Estimates for ideal, clean interfaces

Calculations on Pm-3m TbHg(100) on Fm-3m CaSe(100) with estimated r²SCAN+rVV10 (remark: this method failed a lab check: work of separation) yield a work of separation W_sep of 0.91 J/m^2.

Calculations on Ti₃Ge(110) on a PtCoO₂(0001) substrate with estimated r²SCAN+rVV10 yield a work of separation W_sep of 6.41 J/m^2.

Calculations on Bi₂MoO₆(110) on a CaS(100) substrate with estimated r²SCAN+rVV10 yield a work of separation W_sep of 0.74 J/m^2.

With estimated r²SCAN+rVV10, we obtain for Pm-3m ScRh3(110) on Pnma Bi2S3(100) (remark: this method failed a lab check: work of separation) a work of separation W_sep of 2.27 J/m^2.

With estimated r²SCAN+rVV10, we obtain for Mn₂Au(103) on a Mo(110) substrate a work of separation W_sep of 4.07 J/m^2.

With estimated r²SCAN+rVV10, we obtain for R-3m NaYS2(0001) on P2/c GdTaO4(010) a work of separation W_sep of 0.41 J/m^2.

Calculations on rhombohedral GeTe(11-20) on a Na₃As(0001) substrate with estimated r²SCAN+rVV10 yield a work of separation W_sep of 0.77 J/m^2.

Calculations on monoclinic MoO₂(100) on a Ta(110) substrate with estimated r²SCAN+rVV10 yield a work of separation W_sep of 3.54 J/m^2.

Calculations on K₂PtCl₆(100) on a KAlF₄(001) substrate with estimated r²SCAN+rVV10 yield a work of separation W_sep of 0.22 J/m^2.

Calculations on V(100) on a ThN(100) substrate with estimated r²SCAN+rVV10 yield a work of separation W_sep of 2.58 J/m^2.

With estimated r²SCAN+rVV10, we obtain for GaSb(111)B on a Li₃P(10-10) substrate a work of separation W_sep of 0.85 J/m^2.

Calculations on TbHg(110) on a CdP₂(110) substrate with estimated r²SCAN+rVV10 (remark: this method failed a lab check: work of separation) yield a work of separation W_sep of 1.73 J/m^2.

Calculations on W₅Si₃(100) on a Ca₃SnO(100) substrate with estimated r²SCAN+rVV10 (remark: this method failed a lab check: work of separation) yield a work of separation W_sep of 2.03 J/m^2.

Calculations on a Pd(111)/HfSi₂(111) (C49 type) stack with estimated r²SCAN+rVV10 (remark: this method has passed no lab check, and failed one on pairs that react) yield a work of separation W_sep of 4.27 J/m^2.

With estimated r²SCAN+rVV10, we obtain for Fm-3m PbSe(110) on Fddd InOF(101) a work of separation W_sep of 0.7 J/m^2.

Calculations on P63/mmc Co(10-10) on Pnma Nb2C(201) with estimated r²SCAN+rVV10 yield a work of separation W_sep of 3.96 J/m^2.